Approximate values from a learned model for known or invented materials (not simulated directly)

Crystal & Symmetry & System & Theory & Remark & Result \\
\hline
monolayer SnSe2 on Ru(0001) & - & - & ML-r²SCAN+rVV10 & - & ideal work of separation (unrelaxed) 5.22 J/m^2 \\
Hf4H4Cl3O4F & P1, No. 1 & (01-1)-oriented surface, from the bulk band edges & ML-r²SCAN+U+rVV10 & - & IP 6.75 eV \\
glassy B9Fe59P12Si20 & - & - & ML-r²SCAN & a learned potential made the glass & dens. 6.39 g/cm^3 \\
glassy Sr0.58Si0.26Ta0.09Sc0.07O1.43 & - & - & ML-r²SCAN & a learned potential made the glass & formation energy -3.22 eV per atom \\
Ce3Ti5SnOsRu6 & P2/m, No. 10 & - & ML-r²SCAN & - & estimated band gap Eg 0.00 eV \\
glassy S37Te56Zr7 & - & - & ML-r²SCAN with HSE06's shift & a learned potential made the glass; this method failed a lab check & estimated Tauc gap energy ET 0.65 eV \\
TiCu3Si2 & Cmmm, No. 65 & - & ML-r²SCAN & - & formation energy -0.23 eV per atom \\
crystalline MoTi on amorphous HfSiO4 & - & - & ML-r²SCAN & a learned potential made the glass; this method failed a lab check & effective work function 4.10 eV \\
MgV2Pt3Ge3 & Imm2, No. 44 & vacant Pt site (Va_Pt), in the growth that favours it most & ML-r²SCAN with HSE06 band edges & further charges may be stable & E_form (EF at midgap) 1.45 eV \\
CdSiO & P2_1/m, No. 11 & neutral vacant O site (VO), O-rich & ML-r²SCAN+rVV10 & - & defect formation enthalpy ΔHf 5.01 eV \\
crystalline ReW gate on a-HfO2 & - & - & ML-r²SCAN & a learned potential made the glass; this method failed a lab check & effective work function 4.22 eV \\
crystalline Mo3VC4 on amorphous SiO2 & - & - & ML-r²SCAN & a learned potential made the glass & work of separation W_sep without relaxation 0.44 J/m^2 \\